Predictions of a model fitted to DFT for possibly hypothetical materials

ML-r2SCAN+rVV10 predicts that Pt3Sn(111) on ZnF2(100) (rutile structure) (remark: this method failed a lab check) has an ideal work of separation (W_sep) of 0.49 J m-2.
ML-r2SCAN+rVV10 gives the TaSi₂(11−21) (C40 type)/Pt(001) interface (remark: this method failed a lab check) an ideal work of separation (W_sep) of 5.10 J m-2.